These calculated values have been blurred a little, so none is exact

corundum (Al2O3), extra H atom between lattice sites immediately neighbouring a single C atom replacing O | approximate HSE06 | stabilization energy of the pair in C_O(-1) + H_i(+1) → C_O–H_i(0): 2.51 eV
silicon, nearest-neighbor pair of a H atom at an interstitial site and In on the Si site | approximate HSE06 | complex binding energy, In_Si(-1) + H_i(+1) → In_Si–H_i(0): 0.44 eV
4H-carborundum, vanadium on the silicon site paired with chlorine on the carbon site | approximate HSE06 | binding energy (positive if they attract) (between neutral defects): 1.68 eV
wurtzite GaN [P63mc], single S atom replacing N next to substitutional Ge on the Ga site | approximate HSE06 | binding energy for all-neutral constituents: -0.68 eV
Hf0.5Zr0.5O2 in hafnia's polar orthorhombic form, with Hf and Zr in alternate (001) planes, yttrium substituting for zirconium paired with yttrium in place of one zirconium atom | approximate HSE06 | binding energy (positive if they attract) (Y_Zr(0) + Y_Zr(0) → Y_Zr–Y_Zr(0)): 0.88 eV
monoclinic HfO2 [P21/c], interstitial N next to interstitial N | approximate HSE06 (remark: N_i can rearrange into a lower defect) | binding energy of the complex formed via N_i(-1) + N_i(-1) → N_i–N_i(-2): 1.78 eV
A-La2O3, N_O substitution next to a Sr_La substitution | approximate HSE06 (remark: the host may rearrange around N_O–Sr_La(+4); N_O–Sr_La(+4) may not be converged; the host may rearrange around N_O(+5); N_O(+5) may not be converged) | reaction energy gain for N_O(+5) + Sr_La(-1) → N_O–Sr_La(+4): 0.98 eV
bixbyite In2O3 [Ia-3], F_O-N_O complex | approximate HSE06 | stabilization energy of the pair in F_O(+1) + N_O(+1) → F_O–N_O(+2): -0.3 eV
anatase TiO2, single F atom replacing O with a single Mg atom replacing Ti as its nearest neighbour | approximate HSE06 (remark: the host may rearrange around F_O–Mg_Ti(+1)) | energy lowering upon pairing, F_O(+1) + Mg_Ti(0) → F_O–Mg_Ti(+1): 0.57 eV